Mg2Zr3Zn9 [P2_1/c, No. 14] was studied in ML-r2SCAN, where its bulk resistivity at room temperature equals 61 μΩ-cm.
Ba2FeGa [R3m, No. 160] was studied in ML-r2SCAN, where its bulk resistivity at room temperature equals 91 μΩ-cm.
Within ML-r2SCAN, Sc5RbP3 [P63/mcm] is found to have a bulk resistivity at room temperature of 88 μΩ-cm.
LaZrGe2P2Ru2 [P-4, No. 81] was studied in ML-r2SCAN, where its bulk resistivity at room temperature equals 61 μΩ-cm.
Pd5Mg2Al [Cmmm, No. 65] was studied in ML-r2SCAN, where its bulk resistivity at room temperature equals 6.3 μΩ-cm.
Within ML-PBEsol, Cs4ScPaSn2Sb2 [P-6m2] is found to have a bulk resistivity at room temperature of 120 μΩ-cm.
Zr8Rh [I4/mmm, No. 139] was studied in ML-r2SCAN, where its bulk resistivity at room temperature equals 74 μΩ-cm.
CdSc5O8 [R-3m] was studied in ML-r2SCAN, where its bulk resistivity at room temperature equals 79 μΩ-cm.
Mg2Ce3 [Cmcm, No. 63] was studied in ML-r2SCAN, where its bulk resistivity at room temperature equals 106 μΩ-cm.
MgAl2Ru6Au2 [P4] was studied in ML-r2SCAN, where its bulk resistivity at room temperature equals 35.1 μΩ-cm.
Within ML-r2SCAN, Ta2TcOs [Fm-3m, No. 225] is found to have a bulk resistivity at room temperature of 16.1 μΩ-cm.
Within ML-r2SCAN, Mg2GaGe [Cmmm] is found to have a bulk resistivity at room temperature of 16.6 μΩ-cm.